(101)-oriented triclinic Zr₁₅V₂In₁₂Ir₇Rh₉ surface in P1, #1 by ML-r2SCAN meta-GGA => work function Φ 3.96 eV
(110)-oriented tetragonal Y₅TeSe₄ surface in I4/mmm, #139 by ML-r2SCAN meta-GGA => work function Φ 2.63 eV
(001)-oriented orthorhombic Zr₂PdPt surface in Amm2, #38 by ML-r2SCAN meta-GGA => work function Φ 3.79 eV
(10-12)-oriented hexagonal Sc₃Si₂Pd₄Pt₄ surface in P6₃/mmc, #194 by ML-r2SCAN meta-GGA => work function Φ 4.26 eV